These calculated values have been blurred a little, so none is exact

## β-Ga2O3, Be on Ga's site next to Zn on Ga's site
approximate HSE06 results
remark: the host may rearrange around Be_Ga–Zn_Ga(+1)
binding energy (positive if they attract) (Be_Ga(0) + Zn_Ga(+1) → Be_Ga–Zn_Ga(+1)): 0.6 eV

## monoclinic HfO2, Lu on Hf's site next to interstitial Li
approximate HSE06 results
remark: some electrons of Lu_Hf–Li_i(-1) may be the host's own; some electrons of Lu_Hf–Li_i(-2) may be the host's own
transition level above valence band (-1/-2): 5.82 eV

## bulk hexagonal BN, interstitial Mn in charge state 0, unpaired electrons: 3
approximate r2SCAN results
rate-limiting migration barrier (within the (0 0 1) plane): 0.62 eV

## hexagonal La2O3 in P-3m1, one Ge atom in place of a host La atom paired with a single O interstitial at nearest-neighbour distance
approximate HSE06 results
remark: some electrons of Ge_La–O_i(-5) may be the host's own; the host may rearrange around Ge_La–O_i(-5)
fixed-charge binding energy (q = -5): 0.08 eV